Estimates for ideal, clean interfaces

Sr(001) on Hf-ended HfB2(0001) (aluminium diboride structure) by estimated r²SCAN+rVV10 (remark: this method has passed no lab check, and failed one on pairs that react) -> work of separation (WoS) 1.67 J/m^2
hexagonal ZrB2 (10-11) on top of tetragonal Si3Ge (112) [diamond structure (110)] by estimated r²SCAN+rVV10 (remark: this method failed a lab check: work of separation) -> work of interfacial separation 2.63 J/m^2
hexagonal WC (10-11) on top of orthorhombic Zr2Se (010) by estimated r²SCAN+rVV10 -> work of interfacial separation 3.71 J/m^2
full-Heusler Co2FeAl (110) on top of cubic MgAu (110) by estimated r²SCAN+rVV10 -> work of interfacial separation 2.87 J/m^2
CaF2-type NiSi2 (111) on top of tetragonal TaP (101) by estimated r²SCAN+rVV10 -> work of interfacial separation 2.41 J/m^2
hexagonal SrAgP (10-12) on top of trigonal MgBe2N2 (10-11) by estimated r²SCAN+rVV10 -> work of interfacial separation 0.66 J/m^2
hexagonal BaAgP (10-10) on top of α-B6O (10-11) by estimated r²SCAN+rVV10 -> work of interfacial separation 1.94 J/m^2
cubic HfRu (100) on top of monoclinic Ni3Sn4 (100) by estimated r²SCAN+rVV10 -> work of interfacial separation 4.13 J/m^2
hexagonal Ru (0001) on top of cubic LaNi2 (111) by estimated r²SCAN+rVV10 -> work of interfacial separation 3.37 J/m^2
face-centered cubic Pt (100) on top of L12-ordered CuAu3 (110) by estimated r²SCAN+rVV10 -> work of interfacial separation 3.52 J/m^2
corundum-type Al2O3 (11−20) covered by Mg (0001) by estimated r²SCAN+rVV10 (remark: this method failed a lab check: a work of adhesion's change between two substrates) -> work of separation (WoS) 1.12 J/m^2
hexagonal Hf (10-11) on top of α-Ti3SiC2 (10-12) by estimated r²SCAN+rVV10 -> work of interfacial separation 4.04 J/m^2
P6/mmm YCo5(10-10) on I41/amd YSi2(101) by estimated r²SCAN+rVV10 -> work of interfacial separation 4.13 J/m^2
triclinic Nb2Se9 (010) on top of orthorhombic Ba3P4 (110) by estimated r²SCAN+rVV10 -> work of interfacial separation 0.99 J/m^2
orthorhombic YGe3 (010) on top of cubic GaP (110) by estimated r²SCAN+rVV10 (remark: this method failed a lab check: work of separation) -> work of interfacial separation 1.69 J/m^2
Cmcm ZrSi(010) on R-3m KYS2(10-11) by estimated r²SCAN+rVV10 (remark: this method failed a lab check: work of separation) -> work of interfacial separation 0.56 J/m^2
orthorhombic ZrPtGe (100) on top of rhombohedral LaAlO3 (01-12) by estimated r²SCAN+rVV10 (remark: this method failed a lab check: work of separation) -> work of interfacial separation 2.08 J/m^2
P6/mmm YCo5(10-10) on I4/mmm TiAl3(112) by estimated r²SCAN+rVV10 -> work of interfacial separation 4.07 J/m^2
Y-terminated YB2 (0001) covered by Pt (111) by estimated r²SCAN+rVV10 (remark: this method has passed no lab check, and failed one on pairs that react) -> work of separation (WoS) 4.83 J/m^2
bcc Cr (110) on top of anti-ThCr2Si2-type Gd2BiO2 (001) by estimated r²SCAN+rVV10 -> work of interfacial separation 2.73 J/m^2
cubic ZnSe (100) on top of hexagonal KSnAs (10-10) by estimated r²SCAN+rVV10 -> work of interfacial separation 0.58 J/m^2
CuAu-type NbIr (101) on top of cubic AuZn (110) by estimated r²SCAN+rVV10 -> work of interfacial separation 3.27 J/m^2
hexagonal NiAs (10-10) on top of orthorhombic ZnGeN2 (010) by estimated r²SCAN+rVV10 (remark: this method failed a lab check: work of separation) -> work of interfacial separation 1.24 J/m^2
cubic Mg3P2 (100) on top of orthorhombic SiSe2 (010) by estimated r²SCAN+rVV10 -> work of interfacial separation 0.4 J/m^2
Pm-3m YbHg(110) on Fm-3m ZrB12(110) by estimated r²SCAN+rVV10 -> work of interfacial separation 2.91 J/m^2
rutile-type RuO2 (101) on top of cubic RbF (100) by estimated r²SCAN+rVV10 (remark: this method failed a lab check: work of separation) -> work of interfacial separation 0.51 J/m^2
B-terminated Mo2B (001) covered by Ru (0001) by estimated r²SCAN+rVV10 (remark: this method has passed no lab check, and failed one on pairs that react) -> work of separation (WoS) 5.05 J/m^2
orthorhombic ScAlO3 (110) on top of β-TeO3 (10-11) by estimated r²SCAN+rVV10 -> work of interfacial separation 2.65 J/m^2
Pnma LaCrO3(001) on P3221 SiO2(10-11) by estimated r²SCAN+rVV10 -> work of interfacial separation 2.95 J/m^2
Y2Si2O7 (110) covered by Rh (111) by estimated r²SCAN+rVV10 (remark: this method failed a lab check: a work of adhesion's change between two substrates) -> work of separation (WoS) 1.14 J/m^2
tetragonal TiAl3 (001) on top of tetragonal CuAl2 (101) by estimated r²SCAN+rVV10 -> work of interfacial separation 2.97 J/m^2
cubic PbS (111) on top of tetragonal AgYTe2 (101) by estimated r²SCAN+rVV10 -> work of interfacial separation 0.56 J/m^2